## Dy3YInGa3Se12 (P-1)
ML-r²SCAN+rVV10 results
remark: without LO-TO splitting
highest-frequency Γ mode without LO–TO splitting: 271 cm⁻¹

## ZrPb on amorphous Al2O3
ML-r²SCAN results
remark: a learned potential made the glass; this method failed a lab check
effective gate work function φ$_m$,eff: 4.05 eV

## CaY$_3$Si$_8$(1 1 2) surface (P-4m2)
ML-r²SCAN results
electron work function: 3.91 eV

## P4$_2$/mnm TiO$_2$(100)/C2/c ZnSiO$_3$(110), coincidence cell 2
ML-r²SCAN+rVV10 results
remark: this method failed a lab check
ideal work of separation: 1.14 J m⁻²

## Si$_{0.65}$Mg$_{0.25}$Sc$_{0.1}$O$_{1.366}$N$_{0.222}$ glass
ML-r²SCAN results
remark: a learned potential made the glass
formation energy: -2.70 eV/atom

## Zr$_{15}$MoN$_{16}$(0 1 1) surface (Cmmm)
ML-r²SCAN results
γ$_{surf}$: 1.85 J m⁻²

## ordered Sr$_{0.75}$Ca$_{0.25}$O (Cmmm), point defect Pd$_{O}$
ML-r²SCAN with HSE06 band edges results
remark: further charges may be stable
(+1/0) donor level above the valence band: 2.10 eV

## CuZn$_4$S$_5$ (I4/mmm)
ML-r²SCAN results
G: 39.4 GPa

## ordered K$_{3.5}$Rb$_{0.5}$VSbPb$_2$S$_8$ (P-1)
ML-r²SCAN+rVV10 results
G: 10.6 GPa

## β-Ga$_2$O$_3$(-201) contacted by YIn$_3$
ML-r²SCAN results
γ$_{int}$: -2.52 J m⁻²

## CrMnIrAl (F-43m), migration of the chromium interstitial, path: the easiest
ML-r²SCAN on a learned potential's paths results
migration barrier: 0.66 eV

## Hf3NiO8 (C2/c), O vacancy
ML-r²SCAN with HSE06 band edges results
remark: further charges may be stable
(+1/0) donor level above the valence band: 1.58 eV